Task: estimate the ML-HSE06+SOC result for In0.3125Ga0.6875As0.4375P0.125Sb0.4375/AlSb on GaSb(001) (remark: this method failed a lab check).
Answer: valence band step from AlSb to In₀.₃₁₂₅Ga₀.₆₈₇₅As₀.₄₃₇₅P₀.₁₂₅Sb₀.₄₃₇₅ 0.23 eV

Q: What does ML-HSE06+SOC give for the interface of GaAs₁₋ₓPₓ (x = 0.25) with Si₁₋ₓGeₓ (x = 0.65625), (001) orientation, at the in-plane lattice constant of AlAs₀.₅P₀.₅ (remark: this method failed a lab check)?
A: The valence band step from Si₀.₃₄₃₇₅Ge₀.₆₅₆₂₅ to GaAs₀.₇₅P₀.₂₅ is -0.39 eV.

Q: What does ML-HSE06+SOC give for InP/In0.625Al0.375As0.75P0.25 on GaSb(001) (remark: this method failed a lab check)?
A: The valence band step from In₀.₆₂₅Al₀.₃₇₅As₀.₇₅P₀.₂₅ to InP is -0.14 eV.

Q: What does ML-HSE06+SOC give for the interface of In₀.₃₇₅Al₀.₆₂₅As₀.₆₈₇₅P₀.₃₁₂₅ with InₓAl₁₋ₓP (x = 0.5), (110) orientation, at the in-plane lattice constant of InP (remark: this method failed a lab check)?
A: The valence band step from In₀.₅Al₀.₅P to In₀.₃₇₅Al₀.₆₂₅As₀.₆₈₇₅P₀.₃₁₂₅ is 0.22 eV.